These calculated values have been blurred a little, so none is exact.

The short answer is that the approximate r2SCAN per-defect segregation energy for a Σ11(332) GB in Ir with interstitial P (site 2) and substitutional Cl (compressed site) is -1.6 eV.
The short answer is that the approximate r2SCAN with hybrid band edges hole barrier height for single-layer MoS2 covered by a-Pr0.9Sc0.1O1.5 (remark: a learned potential made the glass; this method failed its lab check; 4f levels left out) is about -0.12 eV.
According to approximate HSE06, the E_mig along [0 1 0] for Ga migration by the interstitial mechanism in YF3 (Pnma, orthorhombic, charge +1) equals about 0.7 eV.
When the (V(Al) + H(i)) complex in alpha-alumina (remark: v_Al can rearrange into a lower defect) is treated with approximate HSE06, the E_b for neutral defects (isolated defects minus complex) is about 6.78 eV.
Going by approximate r2SCAN, the shift of the VBO and CBO (In0.5Ga0.5As − InP) for Bi incorporated on As or P sites at the In0.5Ga0.5As/InP(001) heterojunction interface (1.43×10¹⁴ atoms/cm²) should be about 0.01 eV.
The approximate r2SCAN functional places the migration barrier in all three dimensions for La migration by the interstitial mechanism in Y3Al5O12 (Ia-3d, garnet, charge +3) (remark: r2SCAN's barrier changed by -0.34 eV from the smaller supercell to the larger, so it may not be converged in the cell's size; In r2SCAN a form with the displaced host atom further from the guest, or the host further rearranged, lies up to 0.4 eV below the lowest compact form) at about 1.76 eV.
System: the (B(Ga) + Mn(Ga)) complex in GaN (gallium nitride); functional: approximate HSE06; transition level ε(+2/+1) measured down from the CBM: 2.1 eV.
[approximate r2SCAN] The ΔE_seg (Si0.5Ge0.5 bulk → interface) for zinc occupying Ge or Si lattice sites at the interface of Si0.5Ge0.5 on (110)-oriented silicon (0.6×10¹⁴ atoms/cm²) (remark: the alloy is an ordered stand-in) is about 0.1 eV.
We report the approximate r2SCAN (VASP, on a learned potential's structure, cutoff ev: 450, mesh ang: 32, semicore: True) per-defect segregation energy for a (10-15) grain boundary in Ru with S in hole 3 and O for its roomy atom as about -1.35 eV.
This section concerns the (O(N) + O(N)) complex in β-silicon nitride (P6_3/m) (remark: the host may rearrange around O_N–O_N(-2); the host may rearrange around O_N(-1)), whose E_b for (O(N)–O(N))′′ formed from O(N)′ + O(N)′ (isolated defects minus complex) in approximate r2SCAN is about 0.47 eV.
[approximate HSE06] The ΔE_seg (Si0.5Ge0.5 bulk → interface) for magnesium occupying Ge or Si lattice sites at the interface of Si0.5Ge0.5 on (111)-oriented silicon (1.95×10¹⁴ atoms/cm²) (remark: the alloy is an ordered stand-in) is about 0.1 eV.
In this work, the band offset VBM(Si0.21875Ge0.78125) − VBM(Si0.34375Ge0.65625) for the SiGe (Ge fraction 0.78125)/SiGe (Ge fraction 0.65625) interface, coherently strained to (110)-oriented Si0.75Ge0.25 at the approximate HSE06 with spin–orbit coupling level is 0.01 eV.
